Surrogate-model predictions

When C2/m Zn2V2O7(110) on P4/nmm LaCuOSe(101) is calculated with ML-predicted r2SCAN+rVV10, the work of separation W_sep is 0.8 J m⁻².